Surrogate-model predictions

Within estimated r2SCAN, the N interstitial in charge state -1 in HfO2 (polar orthorhombic) is found to have a diffusion barrier of 0.86 eV. Within estimated HSE06, a complex of a V_O vacancy and a Na atom at an interstitial site in bixbyite In2O3 in Ia-3 (remark: shallow levels aren't counted) is found to have a +3/+2 level, VBM-referenced of 2.23 eV. Ti on W's site next to interstitial F in bulk 2H-WSe2 was studied in ML-estimated HSE06, where its reaction energy gain for Ti_W(0) + F_i(-1) → Ti_W–F_i(-1) equals 0.34 eV. Within ML-predicted HSE06, Fe_Si with a neighbouring V_Si in charge state -2 in 3C-SiC is found to have an energy barrier for diffusion (excluding formation) of 4 eV. Within ML-predicted HSE06, an indium substitutional next to vanadium in an interstitial position in Si (remark: shallow levels aren't counted) is found to have a transition level above valence band (+1/0) of 0.85 eV. Within estimated r2SCAN, diffusing Ni interstitials in charge state +2 in ZrO2 in P42/nmc (tetragonal) is found to have a diffusion barrier of 2.04 eV. Within estimated HSE06, He interstitial [0] in AlAs in F-43m (zinc-blende) is found to have a migration barrier of 0.92 eV. A V_Y vacancy beside a Sr atom occupying an Y site in C-type Y2O3 was studied in ML-HSE06, where its binding energy, neutral complex from neutral partners equals 1.27 eV. Within ML-predicted HSE06, the first-neighbour pair formed by a single Sc atom replacing C and a single O atom replacing C in C in Fd-3m is found to have a binding energy (positive if they attract) (Fermi level at the valence band's top) of 3.96 eV. Within surrogate HSE06, the F_O-C_i pair in MgO in Fm-3m is found to have a charge-conserving binding energy for F_O(+1) + C_i(+2) → F_O–C_i(+3) of -0.65 eV. Zr on the In sublattice and a single W atom replacing In on neighbouring sites in ZB InP was studied in ML-predicted HSE06, where its binding energy (positive if they attract) (between neutral defects) equals 0.12 eV. A complex of nitrogen replacing an oxygen atom and a niobium atom occupying a silicon site in α-quartz SiO2 was studied in surrogate HSE06 (remark: shallow levels aren't counted), where its 0/-1 thermodynamic level (from VBM) equals 6.44 eV. The 1NN complex of one C atom in an interstitial position with the Li_Ga substitutional defect in zinc-blende GaAs was studied in estimated HSE06, where its energy released by the reaction Li_Ga(0) + C_i(+2) → Li_Ga–C_i(+2) equals 1.79 eV. Within estimated HSE06, Ge replacing a Si atom beside Ba replacing a Si atom in beta-Si3N4 in P63/m is found to have a fixed-charge binding energy (q = 0) of 0.34 eV. A complex of a nitrogen atom occupying an oxygen site and a silicon vacancy in orthorhombic Si2N2O was studied in ML-predicted HSE06, where its defect-pair binding energy for N_O(0) + v_Si(0) → N_O–v_Si(0) equals 2.26 eV. The first-neighbour pair formed by La occupying one Al site and substitutional Sc on the Al site in alpha-Al2O3 in R-3c was studied in ML-HSE06 (remark: shallow levels aren't counted), where its +2/+1 charge-state transition energy above the VBM equals 0.34 eV. Within ML-HSE06, the Cl_O substitutional defect immediately neighbouring the Re-on-Hf substitution in hafnon, HfSiO4 (remark: shallow levels aren't counted) is found to have a transition level above valence band (0/-1) of 5.46 eV. Within surrogate HSE06, Ge at an Al site paired with a Ni_i interstitial in 2H-AlN is found to have a charge-neutral pair binding energy of 0.86 eV. Within ML-predicted r2SCAN, N migration by the interstitial mechanism in YOF in R-3m (rhombohedral, charge -1) is found to have an activation energy for migration of 1.5 eV. A selenium atom occupying a phosphorus site paired with a missing phosphorus atom in zinc-blende GaP was studied in ML-HSE06, where its binding energy when E_F lies at the valence band's top equals -0.45 eV. The B_Mo-Cu_i pair in molybdenite (MoS2) in P63/mmc was studied in surrogate HSE06 (remark: shallow levels aren't counted), where its energy of the -1/-2 transition above the valence band top equals 0.71 eV. The nearest-neighbour pair of substitutional Ta on the Zn site and a single Zn vacancy in cubic ZnS was studied in ML-HSE06, where its binding energy of the -1 complex equals 1.01 eV. Sn on Zn's site next to interstitial C in wurtzite ZnO in P63mc was studied in ML-predicted HSE06, where its pair binding energy at total charge 0 equals 0.94 eV. The Cu_i defect and Y occupying one In site side by side in CuAu-I ordered InGaAs2 (an ordered alloy) was studied in surrogate HSE06, where its binding energy (positive if they attract) (between neutral defects) equals 0.11 eV. Within ML-predicted HSE06, the Cu_Zn-O_Te complex in zinc-blende ZnTe is found to have a binding energy at E_F = the conduction band's bottom of 0.19 eV. Within ML-predicted HSE06, the N-on-O substitution and Al occupying one Ga site side by side in β-Ga2O3 in C2/m is found to have a binding energy (positive if they attract) (between neutral defects) of -0.21 eV. Within estimated HSE06, the Be_La-Si_La pair in hexagonal La2O3 (remark: shallow levels aren't counted) is found to have a transition level above valence band (+2/0) of 1.12 eV. A complex of the Ca_Sn substitutional defect and a single Cl atom replacing O at nearest-neighbour separation in rutile SnO2 was studied in ML-HSE06, where its binding energy evaluated at the valence band's top equals 1.75 eV. Within ML-HSE06, the Cl_N substitutional defect as a nearest neighbour of one Mo atom in place of a host Ga atom in wurtzite GaN is found to have a binding energy (positive if they attract) (between neutral defects) of 0.83 eV. A nearest-neighbor pair of Mg in place of one Ge atom and Cu substituting for Ge in alpha-quartz GeO2 in P3121 was studied in ML-predicted HSE06, where its binding energy with the Fermi level at the conduction band's bottom equals -3.28 eV. Sc on Zr's site next to W on Hf's site in HfZrO4 in Pc (an ordered alloy) was studied in surrogate HSE06, where its association energy for Sc_Zr(-1) + W_Hf(+2) → Sc_Zr–W_Hf(+1) equals 0.48 eV. The 1NN complex of As on the F sublattice with Ba at a site normally held by Ca in fluorite CaF2 was studied in surrogate HSE06 (remark: shallow levels aren't counted), where its ε(+2/+1) referenced to the valence band edge equals 3.35 eV.